Calculated results with some random noise added

## zinc-blende InP, single Si atom replacing In directly beside a vacancy left by a missing In atom
approximate HSE06 results
remark: Si_In–v_In can rearrange into a lower defect; v_In can rearrange into a lower defect
pair binding energy (Si_In(+1) + v_In(-3) → Si_In–v_In(-2)): 0.77 eV

## wurtzite AlN, one Li atom in place of a host Al atom adjacent to Mg substituting for Al
approximate HSE06 results
pair binding energy at total charge +1: 0.14 eV

## 2H-WSe2, P at a site normally held by Se with the W vacancy as its nearest neighbour
approximate HSE06 results
remark: P_Se–v_W(-3) may not be converged; P_Se–v_W can rearrange into a lower defect
energy gain upon P_Se(-1) + v_W(-2) → P_Se–v_W(-3): -0.06 eV

## β-Ga2O3, single Be atom replacing Ga directly beside the V_O defect
approximate HSE06 results
fixed-charge binding energy (q = -1): 0.42 eV

## beta-Si3N4 [P63/m], C substituting for N and one Al atom in place of a host Si atom side by side
approximate HSE06 results
binding energy (positive if they attract) (between neutral defects): 0.42 eV

## α-Al2O3 [R-3c], La_Al substitution beside C replacing an O atom
approximate HSE06 results
remark: C_O–La_Al(+6) may not be converged; the host may rearrange around C_O–La_Al(+6); C_O(+6) may not be converged
association energy for C_O(+6) + La_Al(0) → C_O–La_Al(+6): 1.96 eV

## hafnon (HfSiO4), La atom occupying a Hf site paired with La on the Hf site
approximate HSE06 results
pair binding energy for a Fermi level at the conduction band's bottom: -0.16 eV

## zinc-blende GaP [F-43m], Si_Ga substitutional defect in the first coordination shell of the Si-on-Ga substitution
approximate HSE06 results
pair binding energy for a Fermi level at the conduction band's bottom: 0.66 eV